Crystal; Symmetry; Functional; Remark; Result
Hf3Ti6Si3B3C5; P2/m, no. 10; ML-r2SCAN meta-GGA; probably metallic, and in good metals electrons carry most of the heat; minimum lattice thermal conductivity 1.85 W/(m K)
zinc indate; P2/m, no. 10; ML-r²SCAN+rVV10; -; density 6.70 g/cm³
zinc orthoarsenite; Pbam, no. 55; ML-r²SCAN shifted to the HSE06 gap; -; predicted onset above band gap 0.138 eV
La3Ge2N2; P21/m, no. 11; ML-r²SCAN+rVV10; -; zero point energy 36.5 meV/atom